Surrogate-model predictions

* Cmcm TiSi<sub>2</sub>(010) on top of Pm-3m VRh<sub>3</sub>(100): ML-predicted r²SCAN+rVV10 interface separation energy 4.8 J m⁻²
* Fd-3m LaPt2(111) on Pm-3m SrMnO3(111): ML-predicted r²SCAN+rVV10 (remark: this method failed a lab check: work of separation) interface separation energy 3.7 J m⁻²
* Pm-3m Ti<sub>3</sub>InN(100) on top of Fm-3m Pt(100): ML-predicted r²SCAN+rVV10 interface separation energy 5.2 J m⁻²
* Pnma ZrPtGe(001) on top of Im-3m Mo(110): ML-predicted r²SCAN+rVV10 interface separation energy 4.1 J m⁻²
* P6<sub>3</sub>/mmc NbSe<sub>2</sub>(0001) on top of F-43m BAs(111)B: ML-predicted r²SCAN+rVV10 (remark: this method failed a lab check: work of separation) interface separation energy 1.2 J m⁻²
* P6<sub>3</sub>/mmc SrCuAs(10-10) on top of F-43m GaSb(110): ML-predicted r²SCAN+rVV10 interface separation energy 0.7 J m⁻²
* P6<sub>3</sub>/m AcCl<sub>3</sub>(10-10) on top of Fm-3m MgS(100): ML-predicted r²SCAN+rVV10 interface separation energy 0.3 J m⁻²
* R-3m PtCoO2(0001) on Pnma ThSe2(001): ML-predicted r²SCAN+rVV10 (remark: this method failed a lab check: work of separation) interface separation energy 3.4 J m⁻²
* Pm-3m ScPt(110) on top of Pm-3m SrZrO<sub>3</sub>(110): ML-predicted r²SCAN+rVV10 (remark: this method failed a lab check: work of separation) interface separation energy 2 J m⁻²
* Pnma NiGe(001) on top of P2<sub>1</sub>/m NbSe<sub>3</sub>(001): ML-predicted r²SCAN+rVV10 interface separation energy 1 J m⁻²
* R-3m Y<sub>2</sub>C(0001) on top of P4/mbm Ta<sub>3</sub>B<sub>2</sub>(110): ML-predicted r²SCAN+rVV10 interface separation energy 3.3 J m⁻²
* P-6m2 WC(10-11) on top of P6<sub>3</sub>/mmc BaAgP(0001): ML-predicted r²SCAN+rVV10 (remark: this method failed a lab check: work of separation) interface separation energy 0.8 J m⁻²
* Fddd TiGe<sub>2</sub>(001) on top of Fm-3m PbS(100): ML-predicted r²SCAN+rVV10 (remark: this method failed a lab check: work of separation) interface separation energy 1.1 J m⁻²
* Pm-3m HfRu(110) on top of I4/mmm Sr<sub>2</sub>TiO<sub>4</sub>(001): ML-predicted r²SCAN+rVV10 (remark: this method failed a lab check: work of separation) interface separation energy 1.2 J m⁻²
* Pm-3m YPt3(111) on R-3 Ba2BiSbO6(0001): ML-predicted r²SCAN+rVV10 (remark: this method failed a lab check: work of separation) interface separation energy 2 J m⁻²
* I4/mmm ZrH<sub>2</sub>(101) on top of Cmcm InVO<sub>4</sub>(011): ML-predicted r²SCAN+rVV10 (remark: this method failed a lab check: work of separation) interface separation energy 2 J m⁻²
* Cmcm TaB(010) on top of P2<sub>1</sub>3 RuSi(110): ML-predicted r²SCAN+rVV10 (remark: this method failed a lab check: work of separation) interface separation energy 5.1 J m⁻²
* Pmmn Cu<sub>3</sub>Al(100) on top of Fm-3m La(100): ML-predicted r²SCAN+rVV10 interface separation energy 2.5 J m⁻²
* C2/m Ni3Sn4(100) on I41/amd Mg2NF(100): ML-predicted r²SCAN+rVV10 (remark: this method failed a lab check: work of separation) interface separation energy 1.6 J m⁻²
* RuAl(110) on NiSi2(110) (fluorite structure): ML-predicted r²SCAN+rVV10 (remark: this method has passed no lab check, and failed one on pairs that react) work of interfacial separation per unit area 4.1 J m⁻²
* Pm-3m ZrIr<sub>3</sub>(100) on top of Pm-3m LaSn<sub>3</sub>(100): ML-predicted r²SCAN+rVV10 interface separation energy 3.5 J m⁻²
* R-3c TeO3(01-12) on Pnma YAlO3(100): ML-predicted r²SCAN+rVV10 interface separation energy 2.8 J m⁻²
* P6/mmm TaB2(10-12) on P3121 BaZnO2(01-12): ML-predicted r²SCAN+rVV10 (remark: this method failed a lab check: work of separation) interface separation energy 1.9 J m⁻²
* Pm-3m YbHg(110) on R-3m NaN3(11-20): ML-predicted r²SCAN+rVV10 (remark: this method failed a lab check: work of separation) interface separation energy 0.8 J m⁻²
* Pnma TiSi(001) on P21/c Ba2Bi2O5(100): ML-predicted r²SCAN+rVV10 (remark: this method failed a lab check: work of separation) interface separation energy 1.4 J m⁻²
* P6<sub>3</sub>/mmc Tc(10-11) on top of P6<sub>3</sub>/mmc Ti<sub>2</sub>AlN(0001): ML-predicted r²SCAN+rVV10 interface separation energy 5.9 J m⁻²
* P-3m1 Ni<sub>2</sub>In<sub>3</sub>(0001) on top of Pnma ZrPtGe(001): ML-predicted r²SCAN+rVV10 interface separation energy 2.5 J m⁻²
* P6422 TaSi2(10-11) on Pbcn Mo2C(010): ML-predicted r²SCAN+rVV10 interface separation energy 4.2 J m⁻²
* Li(110) in contact with SrVO<sub>3</sub>(110) (cubic perovskite type): ML-predicted r²SCAN+rVV10 (remark: this method has passed no lab check, and failed one on pairs that react) work of interfacial separation per unit area 1.8 J m⁻²
* I4/mmm ZrH<sub>2</sub>(112) on top of Fm-3m TbTe(100): ML-predicted r²SCAN+rVV10 interface separation energy 1.3 J m⁻²
* Mo(110) on Ta2O5(111) (B-type pentoxide structure): ML-predicted r²SCAN+rVV10 (remark: this method failed a lab check: a work of adhesion's change between two substrates) work of interfacial separation per unit area 1.9 J m⁻²
* Pm-3m Ti3InN(100) on Pnnm FeAs2(101): ML-predicted r²SCAN+rVV10 (remark: this method failed a lab check: work of separation) interface separation energy 3.3 J m⁻²